Machine-learning estimates, not calculations

surrogate DFT-HSE06 run on C (space group Fd-3m), As on C's site next to Ru on C's site finished: binding energy (positive if they attract) (Fermi level at the conduction band's bottom) = 3.51 eV
ML-estimated DFT-HSE06 run on 4H-SiC (space group P63mc), Lu on C's site next to Si on C's site finished: binding energy (positive if they attract) (Lu_C(-1) + Si_C(0) → Lu_C–Si_C(-1)) = 0.09 eV
estimated DFT-HSE06 run on bixbyite scandium oxide, complex of a Na atom occupying a Sc lattice site and a Be atom occupying a Sc lattice site finished: binding energy (positive if they attract) (Be_Sc(0) + Na_Sc(0) → Be_Sc–Na_Sc(0)) = 1.4 eV
ML-DFT-HSE06 run on wurtzite GaN (space group P63mc), S on N's site next to interstitial Mn finished: binding energy (positive if they attract) (S_N(+1) + Mn_i(+1) → S_N–Mn_i(+2)) = -0.64 eV
estimated DFT-HSE06 run on MgO (space group Fm-3m), N on O's site next to interstitial Be finished: binding energy (positive if they attract) (N_O(-1) + Be_i(0) → N_O–Be_i(-1)) = 0.48 eV
ML-estimated DFT-HSE06 run on monoclinic HfO2 (space group P21/c), Y on Hf's site next to a vacancy of Hf finished: binding energy (positive if they attract) (Y_Hf(-1) + v_Hf(-4) → Y_Hf–v_Hf(-5)) = -0.62 eV
ML-predicted DFT-HSE06 run on alpha-Al2O3, silver–germanium defect pair (Ag(Al)–Ge(Al)) finished: binding energy (positive if they attract) (Fermi level at the valence band's top) = -0.34 eV
estimated DFT-HSE06 run on InGaZnO4 (space group P2/m), silicon–vacancy defect pair (Si(Zn)–Va(In)), an ordered alloy finished: binding energy (positive if they attract) (Si_Zn(+2) + v_In(-2) → Si_Zn–v_In(0)) = 1.68 eV
ML-predicted DFT-HSE06 run on cubic CaF2, carbon–fluorine defect pair (C(Ca)–F(i)) finished: binding energy (positive if they attract) (C_Ca(+2) + F_i(-1) → C_Ca–F_i(+1)) = 2.13 eV
ML-estimated DFT-HSE06 run on β-Ga2O3 (space group C2/m), boron–cadmium defect pair (B(Ga)–Cd(Ga)) finished: binding energy (positive if they attract) (Fermi level at the conduction band's bottom) = 0.29 eV
surrogate DFT-HSE06 run on β-Si3N4, indium–iron defect pair (In(Si)–Fe(i)) finished: binding energy (positive if they attract) (between neutral defects) = 3.57 eV
surrogate DFT-HSE06 run on rutile SnO2 (space group P42/mnm), N on O's site next to Ti on Sn's site finished: binding energy (positive if they attract) (between neutral defects) = -0.06 eV
ML-DFT-HSE06 run on zinc-blende ZnSe, magnesium–antimony defect pair (Mg(Zn)–Sb(Zn)) finished: binding energy (positive if they attract) (Mg_Zn(0) + Sb_Zn(0) → Mg_Zn–Sb_Zn(0)) = 0.13 eV
ML-estimated DFT-HSE06 run on diamond cubic Si (space group Fd-3m), vacancy of Si next to interstitial Cu finished: binding energy (positive if they attract) (Fermi level at the valence band's top) = 0.98 eV
ML-estimated DFT-HSE06 run on ZB GaAs, zinc–beryllium defect pair (Zn(Ga)–Be(i)) finished: binding energy (positive if they attract) (Fermi level at the conduction band's bottom) = 0.32 eV
ML-DFT-HSE06 run on tungstenite (WS2) (space group P63/mmc), niobium–titanium defect pair (Nb(W)–Ti(W)) finished: binding energy (positive if they attract) (Fermi level at the conduction band's bottom) = -1.2 eV